Machine-learning estimates for known or invented materials (not calculations).

We ran ML-r2SCAN+rVV10 on the (101) facet of Cl4 Ga2 Te1 (space group I4/mmm) and found that its surface formation energy is 0.15 J/m^2.

When Ag4 Mg2 Pt1 (space group I4/mmm) is calculated with ML-r2SCAN, the bare plasma frequency ω_pl is 6.10 eV.

When Ta₁₇.₄Al₇.₃Ti₇O₆₈.₄ glass is calculated with ML-r2SCAN+rVV10 (remark: a learned potential made the glass), the ΔE_f is -3.12 eV per atom.

When Se5 Sn4 Sr1 (space group I4/m) is calculated with ML-r2SCAN+rVV10, the bulk modulus K is 51.1 GPa.

We ran ML-r2SCAN+rVV10 on In₁₇.₄Ga₁₂.₇Zn₁₂.₃O₅₇.₅ glass (remark: a learned potential made the glass) and found that its mass density is 6.08 g/cc.

We ran ML-r2SCAN on the (0001) facet of Ba3 N2 (space group R3̄c) and found that its work function φ is 2.17 eV.

We ran ML-r2SCAN and r2SCAN+rVV10 on BiBO3 (space group Cc) and found that its clamped-ion dielectric permittivity ε(∞) is 4.19.

When In on Zn's site in LaZnAsO (space group P4/nmm) is calculated with ML-HSE06 (remark: further charges may be stable), the trap level E_t − E_v (0/1+) is 1.24 eV.

We ran ML-r2SCAN+rVV10 with HSE06 band edges on NbO₂ (100) contacted by TiO (001) (remark: this method failed a lab check) and found that its n-SBH is 0.41 eV.

We ran ML-r2SCAN on Lu15 O56 Sc1 Zr16 (space group C2) and found that its bulk modulus K is 176 GPa.

We ran ML-r2SCAN+rVV10 on Sr2ZnSb2 (space group Ibam) and found that its bulk modulus K is 40.7 GPa.

When Nd (0001) on Te (101̄0) is calculated with ML-r2SCAN+rVV10 (remark: this method failed a lab check), the work per unit area to separate the interface into two free surfaces is 2.74 J/m^2.